Estimates, from a fitted model

Columns: ML-estimated band gap energy [eV]; ML-estimated static dielectric constant
Cs5Mo8AsH6O32: 3.1 9.7
PdS0.4Se0.6: 0.64 17.7
Cmcm CsZnBiSe3: 1.5 16.3
Sr3DyIn0.7Ga0.3S6: 2.9 14.4
CsPbBr1.43Cl1.57: 2.6 25.2
La2SnS5: 1.5 22.7
K2YbH7PdO8: 2.9 8.2
YHoO3: 5.8 17.1
Ti0.97Ge0.03O2: 3.2 58
Ca2NdNbO6: 3.9 28.5
CrH9N3Cl3: 3.0 5.01
Cs3Bi0.65Sb1.35Br9: 2.4 13.5
Fe3TeO6: 2.3 15.6
Hf3MgTi4Ge2S19: 1.2 26.0
Rb3Bi2Cl9: 3.0 12.4
Cs2Bi2Cu2Se5: 0.71 24.2